V2W3Pd (C2/m, No. 12) / ML-r²SCAN / plasma frequency: 3.40 eV
HfOs2 Laves phase / ML-r²SCAN / plasma frequency: 3.04 eV
Fe2OsAl (P4/nmm, No. 129) / ML-r²SCAN / plasma frequency: 3.80 eV
BaSiBi2 (P2_1, No. 4) / ML-r²SCAN / plasma frequency: 1.93 eV